# Neural-network predictions for materials that may not exist (not simulated directly)

[ML-r2SCAN meta-GGA] interface between Sr and O-terminated diamond(001): specific interfacial energy = -4.73 J m⁻²
[ML-r2SCAN+rVV10] Rb2Hf(PO4)2 [Amm2]: average electron effective mass = 1.03 m0
[ML-r2SCAN meta-GGA] amorphous SiO2/HfO2 with a mixed-oxide dipole layer (75% Pb, 25% B) (remark: a learned potential made the glass; this method failed a lab check; the HfO2 is largely crystalline): change in threshold voltage = -0.856 V
[ML-r2SCAN meta-GGA] metallic silver [Fm-3m], dilute Mn solute: solution energy relative to the elemental solute = 0.21 eV
[ML-r2SCAN+rVV10, quasi-harmonic to first order] AlGeTe3 [P-31m]: average linear CTE at 300 K (r2SCAN) = 11.0 ppm/°C
[ML-r2SCAN meta-GGA] Ba8Hf3Sb4O24 [I4/mmm]: estimated band gap = 4.02 eV
[ML-r2SCAN+rVV10] KBaIn3PtBi4 [P-1], (010) facet: workfunction = 3.58 eV
[ML-r2SCAN+rVV10] amorphous hafnium yttrium silicon zirconium oxynitride (Y/(Hf+Y+Si+Zr) = 0.25, Si/(Hf+Y+Si+Zr) = 0.24, Zr/(Hf+Y+Si+Zr) = 0.18, N/(N+O) = 0.45) (remark: a learned potential made the glass): formation energy per atom (E_form) = -2.66 eV atom⁻¹
[ML-r2SCAN meta-GGA] MnPtSi [Pnma]: bulk elastic modulus = 156 GPa
[ML-r2SCAN meta-GGA] VW2 [Fmmm]: estimated band gap = 0.00 eV
[ML-r2SCAN meta-GGA] Ba18CoSn6Ge4 [P-1], at 300 K: κ_lat without phonon-isotope scattering = 0.53 W/mK
[ML-r2SCAN+rVV10] P63/mmc Cr2AlC(0001) on Fm-3m Ag(100) (remark: this method failed a lab check): separation work = 3.26 J m⁻²
[ML-r2SCAN meta-GGA] MnGeS [Pca21], temperature: 300: mean κ_lat at 300 K with no phonon–isotope scattering (r2SCAN phonon BTE) = 4.2 W/mK
[ML-r2SCAN meta-GGA] As5Se [C2/m]: estimated band gap = 0.00 eV
[ML-r2SCAN+D3] amorphous Ga0.11As0.22Se0.67 (remark: a learned potential made the glass): formation energy per atom (ΔEf) = -0.14 eV atom⁻¹
[ML-r2SCAN+rVV10] amorphous La0.53Nb0.37Zr0.1O1.92 (remark: a learned potential made the glass): elastic modulus = 83 GPa